the In0.125Al0.875As0.4375P0.5625–Al0.375Ga0.625As0.9375P0.0625 heterointerface grown on GaAs(001) was studied in ML-HSE06+SOC (remark: this method failed a lab check), where its CBO (Al0.375Ga0.625As0.9375P0.0625 − In0.125Al0.875As0.4375P0.5625) equals 0.37 eV. Within ML-HSE06+SOC, the GaAs–AlSb0.4375As0.5625 heterointerface grown on AlAs(001) (remark: this method failed a lab check) is found to have a CBO (AlAs0.5625Sb0.4375 − GaAs) of 0.07 eV.